Surrogate-model predictions

{"formula": "ScSi (001) [Cmcm]/Ra (110) [Im-3m] stack", "xc": "ML-r2SCAN+rVV10", "interface separation energy [J/m²]": 1.16}
{"formula": "Mg (0001) [P63/mmc]/CuAu3 (111) [Pm-3m] stack", "xc": "ML-r2SCAN+rVV10", "interface separation energy [J/m²]": 2.41}
{"formula": "Al2O3 (100) [C2/m]/SrBi2Ta2O9 (100) [Cmc21] stack", "xc": "ML-r2SCAN+rVV10", "interface separation energy [J/m²]": 0.84}
{"formula": "HgPo (110) [Fm-3m]/Ta5Si3 (110) [I4/mcm] stack", "xc": "ML-r2SCAN+rVV10", "interface separation energy [J/m²]": 2.84}
{"formula": "Cu (111) [Fm-3m]/ThP (100) [Fm-3m] stack", "xc": "ML-r2SCAN+rVV10", "interface separation energy [J/m²]": 2.13}
{"formula": "interface between AgMg (110) and Ta3N5 (110)", "xc": "ML-r2SCAN+rVV10", "remark": "this method failed its lab check", "work of interfacial separation per unit area [J/m²]": 1.34}
{"formula": "interface between CoAl (110) and VB (101)", "xc": "ML-r2SCAN+rVV10", "remark": "this method has passed no lab check, and failed one on pairs that react", "work of interfacial separation per unit area [J/m²]": 3.89}
{"formula": "Y3TaO7 (010) [C2221]/AgYTe2 (001) [P-421m] stack", "xc": "ML-r2SCAN+rVV10", "interface separation energy [J/m²]": 1.35}